# Learned estimates of DFT results for real and hypothetical materials (not calculations)

With ML-r²SCAN+rVV10, we obtain for amorphous P oxynitride with 14% N (remark: a learned potential made the glass) a formation energy per atom (E_form) of -2.1 eV atom⁻¹. Calculations on cubic SrS(100) grown on orthorhombic Rb2S5(001) with ML-r²SCAN+rVV10 with HSE06 band edges yield a valence band offset (SrS relative to Rb2S5) of 0.3 eV.